Surrogate-model predictions

Task: estimate the ML-estimated HSE06 result for In on Hf's site next to a vacancy of Hf in monoclinic HfO2.
Answer: binding energy (positive if they attract) (Fermi level at mid-gap) -0.66 eV

Task: estimate the ML-estimated HSE06 result for the first-neighbour pair formed by N on the C sublattice and Zn substituting for Si in 4H-SiC (space group P63mc).
Answer: stabilization energy of the pair in N_C(+1) + Zn_Si(-2) → N_C–Zn_Si(-1) 1.81 eV